IrRb<sub>2</sub>Br<sub>6</sub>'s ML-estimated band-gap energy is 1.5 eV.
rhombohedral Si<sub>3.25</sub>Sn<sub>0.75</sub>As<sub>3</sub> (R-3m)'s ML-estimated band-gap energy is 1.0 eV.
Nd<sub>0.3</sub>La<sub>2.7</sub>CuGaSe<sub>7</sub>'s ML-estimated band-gap energy is 1.8 eV.
In<sub>0.2</sub>Ga<sub>1.8</sub>O<sub>3</sub>'s ML-estimated band-gap energy is 4.7 eV.
Cd<sub>0.75</sub>In<sub>2.1</sub>Ag<sub>0.18</sub>K<sub>0.02</sub>Te<sub>4</sub>'s ML-estimated band-gap energy is 1.0 eV.
W0.9Mo0.1O3's ML-estimated band-gap energy is 2.3 eV.
cubic Fe<sub>4</sub>Ag<sub>3</sub>EuO<sub>12</sub> (Im-3)'s ML-estimated band-gap energy is 0.29 eV.
Ba3Se3ClO8's ML-estimated band-gap energy is 4.8 eV.
Cu<sub>3</sub>ScTe<sub>3</sub>'s ML-estimated band-gap energy is 0.42 eV.
Ag<sub>1.92</sub>K<sub>0.08</sub>WO<sub>4</sub>'s ML-estimated band-gap energy is 3.2 eV.
K<sub>3</sub>SBr's ML-estimated band-gap energy is 3.2 eV.
Mg<sub>0.6</sub>Ni<sub>0.4</sub>O's ML-estimated band-gap energy is 3.6 eV.